Surrogate-model predictions for possibly hypothetical materials (not first-principles results).

ML-r2SCAN and r2SCAN+rVV10 gives AgAsSe3 in C2/m an ε(0) of 16.

ML-DFT-HSE06 gives Sn3Ag2Hf3 in P3m1 a predicted electronic band gap of 0.0 eV.

ML-r2SCAN+U gives Mn8FeF26 in R-3 a bulk modulus B of 27 GPa.

ML-DFT-r2SCAN gives Ba2VN3 in Cmc21 a shear modulus μ of 26 GPa.